Machine-learning estimates for known or invented materials:

amorphous Co0.7Si0.14B0.16 | ML-r²SCAN (remark: a learned potential made the glass) | density 7.80 g/cm³
amorphous Zn0.07Ge0.05As0.14Se0.74 | ML-r²SCAN+rVV10 (remark: a learned potential made the glass) | density 4.36 g/cm³